Estimates, from a fitted model

For each compound: ML-estimated heat of formation [eV/atom]; ML-estimated bulk modulus K [gigapascals]; ML-estimated thermal conductivity [W/mK]; ML-estimated highest optical phonon frequency [wavenumbers]; ML-estimated Debye temperature [kelvin]
K3I2Cl9 | -1.2 13 0.56 300 150
ZrMg2 | -0.08 61 22 280 350
FeH3 (Pnma, orthorhombic) | 0.07 100 15 1800 740
CsErCl4 | -2.6 19 0.8 280 160
GaPd3 | -0.51 170 39 220 300
Ba2NF | -2.0 49 1.1 340 220
ErIO | -3.0 41 3.1 510 200
YFeF6 | -3.5 27 3.0 640 350